Machine-learning estimates, not calculations

* wurtzite GaN, Ti substituting for Ga beside substitutional Lu on the Ga sublattice: ML-estimated HSE06 binding energy (positive if they attract) (Fermi level at the valence band's top) 0.15 eV
* Si-I, single Co interstitial with substitutional Au on the Si site as its nearest neighbour: ML-HSE06 binding energy (positive if they attract) (Au_Si(-1) + Co_i(+1) → Au_Si–Co_i(0)) 1.04 eV
* bulk hexagonal BN, Ca substituting for B and the Li interstitial on neighbouring sites: estimated HSE06 binding energy associated with Ca_B(0) + Li_i(+1) → Ca_B–Li_i(+1) 1.56 eV
* α-quartz SiO2, C on the Si site paired with Zn at a Si site: ML-estimated HSE06 binding energy (positive if they attract) (between neutral defects) 1.32 eV
* α-Al2O3, complex of In substituting for Al and substitutional B on the Al site at nearest-neighbour separation: ML-estimated HSE06 energy gain upon B_Al(-2) + In_Al(0) → B_Al–In_Al(-2) 0.99 eV
* zinc-blende InP [F-43m], Ag_In substitutional defect adjacent to Mg at a site normally held by In: estimated HSE06 complex binding energy for total charge -1 0.13 eV
* hexagonal germanium dioxide, Ge-site Mg adjacent to vanadium in an interstitial position: ML-predicted HSE06 binding energy (positive if they attract) (Mg_Ge(-2) + vanadium_i(+2) → Mg_Ge–vanadium_i(0)) 3.75 eV
* monoclinic HfO2 [P21/c], As_O-F_O pair: estimated HSE06 neutral complex dissociation energy 3.71 eV
* bixbyite Y2O3, complex of Al replacing an Y atom and Ni at an Y site: estimated HSE06 neutral complex dissociation energy 0.47 eV
* 4H-SiC [P63mc], O on C's site next to interstitial Li: ML-HSE06 binding energy of the complex formed via O_C(0) + Li_i(-1) → O_C–Li_i(-1) 1.39 eV
* monoclinic ZrO2 [P21/c], F occupying one O site adjacent to Na occupying one Zr site: surrogate HSE06 energy gain upon F_O(+1) + Na_Zr(-1) → F_O–Na_Zr(0) 0.87 eV
* β-Ga2O3, Re at a site normally held by Ga with Ti occupying one Ga site as its nearest neighbour: ML-predicted HSE06 reaction energy gain for Re_Ga(+1) + Ti_Ga(0) → Re_Ga–Ti_Ga(+1) 0.12 eV
* rhombohedral LaAlO3, nearest-neighbour pair of Zn at a site normally held by La and a single H interstitial: surrogate HSE06 binding energy (positive if they attract) (between neutral defects) 5.79 eV
* wurtzite ZnO [P63mc], nearest-neighbor pair of Hf at a Zn site and an Ag_Zn substitution: ML-estimated HSE06 neutral complex dissociation energy 2.45 eV
* MgO [Fm-3m], N atom occupying an O site paired with an extra, interstitial Co atom: ML-HSE06 binding energy of the +1 complex 1.88 eV
* cubic Sc2O3 [Ia-3], Hf on Sc's site next to interstitial Ni: ML-predicted HSE06 complex binding energy for total charge +1 0.2 eV